Surrogate-model predictions

formula, space group, system, theory, result
cuprite Cu2O, -, "Ti interstitial, q = +4", surrogate r2SCAN, hopping barrier for long-range diffusion 0.9 eV
Ga2O3, -, "0 state of Se(i), β-phase", ML-predicted HSE06, energy barrier for diffusion (excluding formation) 0.38 eV
ZnTe, -, "Mn in interstitial configuration carrying total charge +1, zinc-blende", ML-predicted r2SCAN, migration barrier 0.47 eV
GaSb, F-43m, "migration of interstitial Ni, zinc-blende, charge +1", ML-r2SCAN, energy barrier for diffusion (excluding formation) 0.25 eV
BN, F-43m, "migration of interstitial Ge, zinc-blende, charge +2", surrogate r2SCAN, kinetic barrier to long-range diffusion 2.64 eV
HfSiO4, -, "B on interstitial sites, q = +1, zircon-type", ML-r2SCAN, activation energy for migration 1.25 eV
TiC, Fm-3m, "Zr_Ti bound to a nearest-neighbour Ti vacancy, rock-salt", surrogate r2SCAN, migration barrier 5.28 eV
ZrO2, P42/nmc, "Zn on the Zr site paired with a Zr vacancy carrying total charge -6, tetragonal", ML-estimated r2SCAN, rate-limiting migration barrier 2.45 eV
rutile TiO2, -, As(i) in charge state +3, ML-predicted r2SCAN, migration barrier 1.36 eV
C, -, "O_int carrying total charge 0, diamond-cubic", ML-r2SCAN, migration barrier 3.19 eV
Si, Fd-3m, "Br on interstitial sites in the -1 charge state, diamond-cubic", ML-predicted r2SCAN, migration barrier 1.17 eV
ZnS, -, "Ru interstitial, q = 0, zinc-blende", ML-predicted HSE06, activation energy for migration 1.03 eV
wurtzite GaN, -, "vacancy-assisted W on Ga sites (with V_Ga), q = -3", surrogate r2SCAN, migration barrier 2.43 eV
HfO2, -, "vacancy-mediated As_O (V_O partner), q = -1, monoclinic", estimated r2SCAN, rate-limiting migration barrier 3.43 eV
θ-Al2O3, -, vacancy-assisted Ba on Al sites (with V_Al) in the -4 charge state, surrogate HSE06, activation energy for migration 2.99 eV
α-quartz SiO2, -, B_int in charge state +1, surrogate r2SCAN, activation energy for migration 1.37 eV
hexagonal La2O3, -, mobile interstitial Be with charge 0, ML-r2SCAN, migration energy 1.07 eV
rutile GeO2, -, "Lu_Ge–V_Ge complex, q = -5", ML-predicted r2SCAN, migration barrier 2.68 eV
YOF, -, "interstitial P in the +1 charge state, rhombohedral", surrogate r2SCAN, migration enthalpy 1.29 eV
YF3, Pnma, "mobile interstitial Pt in the +2 charge state, orthorhombic", ML-predicted HSE06, activation energy for migration 1.98 eV
fluorite-type CoSi2, -, vacancy-assisted Pd on Si sites (with V_Si), surrogate r2SCAN, kinetic barrier to long-range diffusion 1.86 eV
BeO, P63mc, "Zr substituting Be and migrating via a Be vacancy carrying total charge 0, wurtzite", ML-r2SCAN, energy barrier for diffusion (excluding formation) 2.51 eV
zinc-blende GaAs, -, interstitial Be with charge 0, ML-HSE06, rate-limiting migration barrier 0.77 eV
Ge, -, "interstitially diffusing Cr in the +3 charge state, diamond-cubic", surrogate r2SCAN, migration barrier 0.91 eV